Machine-learning estimates, not calculations

Q: What does ML-estimated r²SCAN+rVV10 give for cubic MgPd (110)/cubic TiPtSn (100) (remark: this method failed a lab check: work of separation)?
A: The work of separation W<sub>sep</sub> is 2.25 J/m^2.

Task: estimate the ML-estimated r²SCAN+rVV10 result for monoclinic Pt<sub>6</sub>Si<sub>5</sub> (001)/orthorhombic CaAg (111).
Answer: work of separation W<sub>sep</sub> 2.45 J/m^2

Task: estimate the ML-estimated r²SCAN+rVV10 result for P42/mnm IrO2(110) on Pnma Ru2Si(001).
Answer: work of separation W<sub>sep</sub> 3.08 J/m^2

Task: estimate the ML-estimated r²SCAN+rVV10 result for monoclinic Nb<sub>6</sub>C<sub>5</sub> (110)/cubic NdSe (100).
Answer: work of separation W<sub>sep</sub> 2.03 J/m^2

Q: What does ML-estimated r²SCAN+rVV10 give for Li (110) in contact with ZrO<sub>2</sub> (101) (tetragonal zirconia structure) (remark: this method failed a lab check: a work of adhesion's change between two substrates)?
A: The work of separation W<sub>sep</sub> is 1.33 J/m^2.

Task: estimate the ML-estimated r²SCAN+rVV10 result for SiO<sub>2</sub> (001) (I-42d)/cubic Ca<sub>3</sub>SnO (100).
Answer: work of separation W<sub>sep</sub> 2.04 J/m^2

Task: estimate the ML-estimated r²SCAN+rVV10 result for bcc Mo (111)/orthorhombic ScSi (001).
Answer: work of separation W<sub>sep</sub> 3.68 J/m^2

Q: What does ML-estimated r²SCAN+rVV10 give for tetragonal Sn (100)/orthorhombic Y<sub>3</sub>Ge<sub>4</sub> (001)?
A: The work of separation W<sub>sep</sub> is 1.37 J/m^2.

Task: estimate the ML-estimated r²SCAN+rVV10 result for I41md NbP(001) on P42/mnm CrO2(101).
Answer: work of separation W<sub>sep</sub> 3.64 J/m^2

Q: What does ML-estimated r²SCAN+rVV10 give for P63/mmc Mg(0001) on P3121 GaPO4(0001) (remark: this method failed a lab check: work of separation)?
A: The work of separation W<sub>sep</sub> is 2.22 J/m^2.

Task: estimate the ML-estimated r²SCAN+rVV10 result for Pm-3m LaPd3(111) on Fm-3m SrF2(111) (remark: this method failed a lab check: work of separation).
Answer: work of separation W<sub>sep</sub> 0.58 J/m^2

Q: What does ML-estimated r²SCAN+rVV10 give for R-3 MgTiO3(01-12) on P-4m2 Si3Ge(112) [diamond structure (110)]?
A: The work of separation W<sub>sep</sub> is 1.42 J/m^2.